Properties predicted by machine learning for materials that may not exist (not first-principles results).

Q: What does ML-r2SCAN meta-GGA give for the (111) surface of AlZr [Pm-3m]?
A: The surface energy γ is 1.57 J m-2.

Task: estimate the ML-r²SCAN+rVV10 with HSE06 band edges result for a substitutional zirconium impurity at the scandium site in Sc2BaTe4 [Pnma] (in the growth that favours it most) (remark: further charges may be stable).
Answer: defect formation energy at mid-gap -0.01 eV

Task: estimate the ML-r²SCANh result for RuNaTeO5 [C2/c] (remark: without LO-TO splitting).
Answer: ω_max(Γ) 789 cm⁻¹

Task: estimate the ML-r2SCAN meta-GGA result for the (105) surface of Ba4Sn2F [I4/mmm].
Answer: surface energy γ 0.44 J m-2

Task: estimate the ML-r2SCAN meta-GGA result for Bi/Pd site exchange in Bi2Pd [I4/mcm] (charge: 0).
Answer: site-exchange energy for two neighboring atoms 1.92 eV

Q: What does ML-r²SCAN with hybrid band edges give for the Ga2AsP–a-Ga0.9Zn0.1O1.45 interface (remark: a learned potential made the glass; this method failed a lab check)?
A: The conduction-edge offset (insulator relative to the semiconductor) is -0.52 eV.

Task: estimate the ML-HSE06 hybrid DFT result for Pr6N3Po4Cl [Pnma] (remark: 4f levels left out).
Answer: estimated energy gap 1.30 eV

Task: estimate the ML-r2SCAN meta-GGA result for PuCa2K3O6 [Pnn2].
Answer: static dielectric constant ε_0 11.6

Q: What does ML-r2SCAN meta-GGA give for crystalline Sc3Re/a-HfO2, with 4.5 O/nm² at the interface (remark: a learned potential made the glass)?
A: The unrelaxed work of separation is 4.03 J m-2.

Q: What does ML-r²SCAN+rVV10 give for the (001) surface of AlZnPOF6 [C2/m]?
A: The surface energy γ is 0.19 J m-2.

Q: What does ML-r²SCAN+rVV10 with HSE06 band edges give for the Ta(110)/LiCl(001) (rock salt type) interface?
A: The n-SBH is 3.27 eV.

Task: estimate the ML-r2SCAN meta-GGA result for a stack with a mixed oxide of samarium (75%) and cesium (25%) between amorphous SiO2 and amorphous HfO2 (remark: a learned potential made the glass; this method failed a lab check; the HfO2 is largely crystalline).
Answer: gate threshold voltage shift -0.830 V

Q: What does ML-r²SCAN with hybrid band edges give for the InP–a-Hf0.7Al0.3O1.13P0.48 interface (remark: a learned potential made the glass; this method failed a lab check)?
A: The conduction-edge offset (insulator relative to the semiconductor) is 1.94 eV.

Task: estimate the ML-HSE06 hybrid DFT result for a vacant oxygen site in Ni6CaZrB6O18 [R-3] (remark: further charges may be stable).
Answer: (0/-1) acceptor level above the valence band 4.62 eV

Task: estimate the ML-r²SCAN+rVV10 result for a LiC(011) [Immm]/SrMg(111) [Pm-3m] stack (remark: this method failed a lab check).
Answer: work of separation per unit area 0.81 J m-2

Q: What does ML-r2SCAN meta-GGA give for ZnCaBaN2 [I4mm]?
A: The effective mass of holes is 1.09 mₑ.